Neural-network predictions for materials that may not exist (not first-principles results):

Task: estimate the ML-r2SCAN result for intermetallic Tb2Nd2NiRu2 in Pm, #6 (remark: 4f moments left out).
Answer: log moment slope with log volume 4.45

Task: estimate the ML-r²SCAN+rVV10 result for Y10BiAs4 in C2/c.
Answer: resistivity times mean free path along worst axis 72 ×10⁻¹⁶ Ω m²

Q: What does ML-r²SCAN with HSE06 band edges give for the CdS(0001)/TaB2 interface (remark: this method failed a lab check)?
A: The hole barrier is 2.19 eV.

Task: estimate the ML-r2SCAN result for Co6Zn2BN in P4/mmm.
Answer: reflectance (450 nm) 44.6 %

Q: What does ML-r2SCAN give for CsS2 in I-42d (at 300 K)?
A: The median free path (heat carriers) is 11.3 nm.

Q: What does ML-r²SCAN+rVV10 give for TlCoO (thallium cobalt oxide) in P2_1/c, #14?
A: The interband ε2 (1.25 eV) is 13.5.

Q: What does ML-r2SCAN give for SmRu2Sb2 (samarium ruthenium antimonide) in P4/nmm, #129?
A: The resistivity times mean free path along worst axis is 40.4 ×10⁻¹⁶ Ω m².

Task: estimate the ML-r²SCAN+rVV10 result for Ti-terminated Ti2GaC(0001) with an Al(111) overlayer (remark: this method failed a lab check).
Answer: work of adhesion (at most twice the metal's surface energy) 2.01 J/m²